Learned estimates of DFT results for real and hypothetical materials

[ML-r2SCAN] Sc4OsSn3 [P4/mmm]: absorptive part of the interband relative permittivity at 3 eV = 16
[ML-r2SCAN] Sc2InN [P63/mmc]: absorptive part of the interband relative permittivity at 3 eV = 9
[ML-r2SCAN] Co5Pt2Ga [Amm2]: absorptive part of the interband relative permittivity at 3 eV = 13
[ML-r2SCAN] Ir2Au7 [P-6m2]: absorptive part of the interband relative permittivity at 3 eV = 11
[ML-r2SCAN] Sc5AlIn7Ni6 [P-62m]: absorptive part of the interband relative permittivity at 3 eV = 16
[ML-r2SCAN] In2BO [Cmcm]: absorptive part of the interband relative permittivity at 3 eV = 11
[ML-r2SCAN] Pd8Se2Sb [C2/m]: absorptive part of the interband relative permittivity at 3 eV = 11
[ML-r2SCAN] Ag2Pt6In [C2/m]: absorptive part of the interband relative permittivity at 3 eV = 11
[ML-r2SCAN] Mg8FeIn2 [Immm]: absorptive part of the interband relative permittivity at 3 eV = 12
[ML-r2SCAN] VHf2 [I4/mcm]: absorptive part of the interband relative permittivity at 3 eV = 16
[ML-r2SCAN+rVV10] La2Ti3V3CuSb7 [P-4m2]: absorptive part of the interband relative permittivity at 3 eV = 14
[ML-r2SCAN] B15P15Pd3Se2 [Cmcm]: absorptive part of the interband relative permittivity at 3 eV = 11